Estimated by a model fitted to DFT

Compound & Method & Remark & Work of separation [J/m²] \\
\hline
P42/mmc PtS(101) on P43212 ZnP2(001) & ML-predicted r²SCAN+rVV10 & - & 1.22 \\
P4/mbm Hf3Si2(110) on P-3m1 MgBr2(0001) & ML-predicted r²SCAN+rVV10 & this method failed a lab check: work of separation & 0.48 \\
tetragonal Pt2Si(112) with a hexagonal Cd(10-10) overlayer & ML-predicted r²SCAN+rVV10 & - & 2.37 \\
Fd-3m ScNi2(100) on P-3m1 CaZn2P2(0001) & ML-predicted r²SCAN+rVV10 & this method failed a lab check: work of separation & 2.76 \\
tetragonal CrO2(101) with a B2 HoHg(111) overlayer & ML-predicted r²SCAN+rVV10 & - & 4.31 \\
P63/mmc Ho(10-11) on Fm-3m VN(100) & ML-predicted r²SCAN+rVV10 & - & 2.75 \\
zircon TbVO4(110) with an orthorhombic Mo2C(010) overlayer & ML-predicted r²SCAN+rVV10 & this method failed a lab check: work of separation & 1.91 \\
cubic TbHg(100) with a cubic AcH2(111) overlayer & ML-predicted r²SCAN+rVV10 & - & 1.92 \\
P-421c Pd4Se(001) on I-4 Cu2ZnSnS4(100) & ML-predicted r²SCAN+rVV10 & this method failed a lab check: work of separation & 2.27 \\
Fm-3m Th(111) on C2/m TaSb2(10-1) & ML-predicted r²SCAN+rVV10 & - & 2.09 \\
P42/mnm Ti2N(110) on I4/mmm NbGa3(112) & ML-predicted r²SCAN+rVV10 & - & 3.48 \\
orthorhombic SrHfO3(010) with a tetragonal Ga2AsP(001) [zincblende (100)] overlayer & ML-predicted r²SCAN+rVV10 & - & 1.53 \\
ε-Cu15Si4(100) with a tetragonal CoPt(001) overlayer & ML-predicted r²SCAN+rVV10 & - & 4.19 \\
hexagonal MoS2(0001) with a stannite-type Cu2CdGeTe4(103) overlayer & ML-predicted r²SCAN+rVV10 & - & 0.23 \\
cubic Ni3Ge(110) with a hexagonal Be(0001) overlayer & ML-predicted r²SCAN+rVV10 & - & 4.34 \\
tetragonal HgCdTe2(100) [zincblende (110)] with a cubic InP(110) overlayer & ML-predicted r²SCAN+rVV10 & - & 0.53 \\